Machine-learning estimates, not calculations

Within estimated r2SCAN+rVV10, MgAg(110) grown on TiTc(111) is found to have a work of separation of 2.7 J/m².
Within estimated r2SCAN+rVV10, hexagonal Co(0001) grown on Zr3GeO8(001) (remark: this method failed a lab check: work of separation) is found to have a work of separation of 1.44 J/m².
Nb3Au(100) grown on orthorhombic BiVO4(010) was studied in estimated r2SCAN+rVV10 (remark: this method failed a lab check: work of separation), where its work of separation equals 2.91 J/m².
Mo3Si(100) grown on MgAu(100) was studied in estimated r2SCAN+rVV10, where its work of separation equals 2.91 J/m².